A fitted model's guesses for materials that may not exist.

Ho<sub>6</sub>Zn<sub>3</sub>Ir<sub>4</sub>Au<sub>2</sub> (Amm2, no. 38), (010) surface | an ML model of the study of adsorption in HSE06 (starting from r2SCAN's structures) | energy of nitrogen adsorption with the Heyd–Scuseria–Ernzerhof (HSE06) functional: -0.7 eV
Ca<sub>2</sub>VPt<sub>7</sub>P<sub>3</sub> (I-4m2, no. 119), (112) surface | ML-RPBE | DFT-RPBE adsorption energy E<sub>ads</sub> of O: -0.4 eV
BaCo<sub>6</sub>S<sub>8</sub> (R-3, no. 148), (02-21) surface | ML-RPBE | DFT-RPBE adsorption energy E<sub>ads</sub> of O: 1.0 eV
Mg<sub>2</sub>InSb<sub>2</sub> (P-3m1, no. 164), (10-12) surface | ML-RPBE | DFT-RPBE adsorption energy E<sub>ads</sub> of O: -0.4 eV
Mg<sub>4</sub>AgAl (I422, no. 97), (312) surface | ML-RPBE | ΔE<sub>ads</sub>(CO) at the RPBE level: -0.5 eV
Ba<sub>4</sub>O<sub>3</sub>Ge (Pmm2, no. 25), (100) surface | ML-DFT-r2SCAN | H<sub>2</sub>O adsorption energy (r2SCAN): -0.9 eV
RhSnBi (F-43m, no. 216), (100) surface | ML-DFT-r2SCAN | CO adsorption energy (r2SCAN): -1.2 eV
Mg<sub>2</sub>RhIn<sub>5</sub> (Cmcm, no. 63), (130) surface | an ML model of the study of adsorption in HSE06 (starting from r2SCAN's structures) | energy of hydrogen adsorption with the Heyd–Scuseria–Ernzerhof (HSE06) functional: -0.1 eV
Y<sub>4</sub>As<sub>3</sub>Te (Pmmm, no. 47), (001) surface | ML-DFT-r2SCAN | OOH adsorption energy (r2SCAN): 2.1 eV
Y<sub>2</sub>Ir<sub>2</sub>Ge (C2/c, no. 15), (11-1) surface | ML-RPBE | ΔE<sub>ads</sub>(OH) at the RPBE level: -1.6 eV
Y<sub>5</sub>Zn<sub>2</sub>Te<sub>2</sub> (Cmce, no. 64), (201) surface | an ML model of the study of adsorption in HSE06+D4 (starting from r2SCAN+rVV10's structures) | energy change on sulfur adsorption using the HSE06 hybrid functional with Grimme's D4 dispersion: -3.7 eV
La2VIr4Si3 (P-4m2), (112) surface | an ML model of the study of adsorption in HSE06+D4 (starting from r2SCAN's structures) | energy change on hydrogen adsorption using the HSE06 hybrid functional with Grimme's D4 dispersion: -1.1 eV